A fitted model's guesses for materials that may not exist.

Calculations on Co2Ir2Pd4RhAu (space group P3) with ML-r2SCAN yield an E_coh (SOC) of 4.69 eV/atom.
Calculations on K6Te7 (space group P21/m) with ML-r2SCAN+rVV10 yield an E_coh (SOC) of 2.57 eV/atom.
With ML-r2SCAN, we obtain for RuCaSiAs (space group P4/nmm) an E_coh (SOC) of 4.63 eV/atom.
With ML-r2SCAN, we obtain for Y6Zr6FeSn9Ru (space group P1) an E_coh (SOC) of 4.88 eV/atom.
Calculations on Mg2Pt4B (space group Cmmm) with ML-r2SCAN yield an E_coh (SOC) of 4.98 eV/atom.
With ML-r2SCAN+rVV10, we obtain for Y4PtAsTe2 (space group P2/m) an E_coh (SOC) of 5.36 eV/atom.
Calculations on CaScBi2 (space group P4/nmm) with ML-r2SCAN+rVV10 yield an E_coh (SOC) of 3.36 eV/atom.
With ML-r2SCAN, we obtain for Ni4CoPt3 (space group P-62m) an E_coh (SOC) of 4.87 eV/atom.
With ML-r2SCAN, we obtain for Mg2CoP2 (space group P21/m) an E_coh (SOC) of 3.52 eV/atom.
Calculations on Zr2Zn6Sn3 (space group P-62m) with ML-r2SCAN yield an E_coh (SOC) of 2.75 eV/atom.
Calculations on Sr2AgAu (space group Amm2) with ML-r2SCAN yield an E_coh (SOC) of 3.06 eV/atom.
With ML-r2SCAN+rVV10, we obtain for CoVTe2 (space group Pnnn) an E_coh (SOC) of 3.86 eV/atom.
Calculations on LaPt3P (space group Pmmn) with ML-r2SCAN yield an E_coh (SOC) of 5.61 eV/atom.
With ML-r2SCAN, we obtain for YbGa3 (space group Pm-3m) an E_coh (SOC) of 3.11 eV/atom.
Calculations on NbPt3 (space group Pm) with ML-r2SCAN yield an E_coh (SOC) of 6.15 eV/atom.
With ML-r2SCAN+rVV10, we obtain for BaSrPdSi (space group R3m) an E_coh (SOC) of 3.95 eV/atom.